Rough figures, taken from calculations and perturbed at random

monoclinic HfO2, first-neighbour pair formed by Al occupying one Hf site and the Al_Hf substitutional defect; approximate HSE06; defect-pair binding energy for Al_Hf(0) + Al_Hf(0) → Al_Hf–Al_Hf(0) 1.61 eV